Machine-learning estimates for possibly hypothetical materials (not simulated directly).

* crystalline TiTaN2 on an amorphous HfO2 substrate: ML-r²SCAN (remark: a learned potential made the glass; this method failed a lab check) effective work function of the metal on the dielectric 3.66 eV
* Ba3Zr on an amorphous SiO2 substrate: ML-r²SCAN (remark: a learned potential made the glass; this method failed a lab check) effective work function of the metal on the dielectric 2.82 eV
* crystalline TiNbN2 on an amorphous HfO2 substrate: ML-r²SCAN (remark: a learned potential made the glass; this method failed a lab check) effective work function of the metal on the dielectric 3.67 eV
* Pt3Hf on an amorphous HfO2 substrate, with 7 O/nm² at the interface: ML-r²SCAN (remark: a learned potential made the glass; this method failed a lab check) effective work function of the metal on the dielectric 5.36 eV
* VCo on amorphous ZrO2: ML-r²SCAN (remark: a learned potential made the glass; this method failed a lab check) effective work function of the metal on the dielectric 4.10 eV
* AuCr on an amorphous HfO2 substrate: ML-r²SCAN (remark: a learned potential made the glass; this method failed a lab check) effective work function of the metal on the dielectric 4.22 eV
* crystalline Hf3NbN4 on an amorphous SiO2 substrate: ML-r²SCAN (remark: a learned potential made the glass; this method failed a lab check) effective work function of the metal on the dielectric 4.76 eV
* YPt on an amorphous HfSiO4 substrate: ML-r²SCAN (remark: a learned potential made the glass; this method failed a lab check) effective work function of the metal on the dielectric 3.81 eV
* Cu3Sc on amorphous Al2O3: ML-r²SCAN (remark: a learned potential made the glass; this method failed a lab check) effective work function of the metal on the dielectric 3.70 eV
* Ru3Rh on amorphous SiO2: ML-r²SCAN (remark: a learned potential made the glass; this method failed a lab check) effective work function of the metal on the dielectric 4.45 eV
* MoLa on an amorphous HfO2 substrate: ML-r²SCAN (remark: a learned potential made the glass; this method failed a lab check) effective work function of the metal on the dielectric 3.29 eV
* Sc3Co on an amorphous Al2O3 substrate: ML-r²SCAN (remark: a learned potential made the glass; this method failed a lab check) effective work function of the metal on the dielectric 3.40 eV
* CoTi on amorphous ZrO2 with 7 O/nm² between them: ML-r²SCAN (remark: a learned potential made the glass; this method failed a lab check) effective work function of the metal on the dielectric 3.83 eV
* InPt on an amorphous ZrO2 substrate: ML-r²SCAN (remark: a learned potential made the glass; this method failed a lab check) effective work function of the metal on the dielectric 4.19 eV
* AlAu on amorphous Al2O3: ML-r²SCAN (remark: a learned potential made the glass; this method failed a lab check) effective work function of the metal on the dielectric 4.04 eV
* Nb3Ca on an amorphous Al2O3 substrate: ML-r²SCAN (remark: a learned potential made the glass; this method failed a lab check) effective work function of the metal on the dielectric 3.30 eV